Machine-learning estimates, not calculations

estimated r2SCAN+rVV10 run on β-MoTe2(001) on a Cs2ZrCl6(111) substrate (remark: this method failed a lab check: work of separation) finished: W_sep = 0.24 J/m^2
estimated r2SCAN+rVV10 run on PtTe(0001) on a Ti(10-11) substrate finished: W_sep = 2.45 J/m^2
estimated r2SCAN+rVV10 run on CdO(100) on a Li2O(111) substrate finished: W_sep = 0.62 J/m^2
estimated r2SCAN+rVV10 run on TiGa3(112) on a Ti2AlC(0001) substrate finished: W_sep = 3.86 J/m^2